Estimates for ideal, clean interfaces

Task: estimate the ML-estimated r²SCAN+rVV10 result for a CoAl(110) (Pm-3m)/CdSe(100) (F-43m) junction (remark: this method failed a lab check: work of separation).
Answer: W_sep 1.84 J/m2

Task: estimate the ML-estimated r²SCAN+rVV10 result for an YAg(110) (Pm-3m)/Ca3BiN(100) (Pm-3m) junction (remark: this method failed a lab check: work of separation).
Answer: W_sep 1.5 J/m2

Q: What does ML-estimated r²SCAN+rVV10 give for a Pd3Sn(100) (Pm-3m)/RbYS2(11-20) (R-3m) junction (remark: this method failed a lab check: work of separation)?
A: The W_sep is 1.37 J/m2.

Q: What does ML-estimated r²SCAN+rVV10 give for Fm-3m Ir(100) on Pm-3m HfRu(110)?
A: The W_sep is 6.07 J/m2.

Task: estimate the ML-estimated r²SCAN+rVV10 result for a W(110) (Im-3m)/BaMg2Sb2(10-11) (P-3m1) junction (remark: this method failed a lab check: work of separation).
Answer: W_sep 1.61 J/m2

Task: estimate the ML-estimated r²SCAN+rVV10 result for a CaMg2Bi2(0001) (P-3m1)/Tm2O2S(0001) (P-3m1) junction.
Answer: W_sep 1.01 J/m2

Task: estimate the ML-estimated r²SCAN+rVV10 result for Pm-3m Ni3Si(111) on P63/mmc La(0001).
Answer: W_sep 3.17 J/m2

Task: estimate the ML-estimated r²SCAN+rVV10 result for an YSi2(10-10) (P6/mmm)/Ir(110) (Fm-3m) junction.
Answer: W_sep 5.02 J/m2

Task: estimate the ML-estimated r²SCAN+rVV10 result for a BAs(110) (F-43m)/MgSiN2(100) (Pna21) junction.
Answer: W_sep 2.12 J/m2

Task: estimate the ML-estimated r²SCAN+rVV10 result for a NbIr3(110) (Pm-3m)/TiRe(100) (Pm-3m) junction.
Answer: W_sep 5.81 J/m2

Q: What does ML-estimated r²SCAN+rVV10 give for the CoSi2(110) (fluorite type)–Ag(001) interface (remark: this method has passed no lab check, and failed one on pairs that react)?
A: The W_sep is 2.28 J/m2.

Task: estimate the ML-estimated r²SCAN+rVV10 result for a Ga(111) (Cmce)/Bi2Te3(0001) (R-3m) junction (remark: this method failed a lab check: work of separation).
Answer: W_sep 0.55 J/m2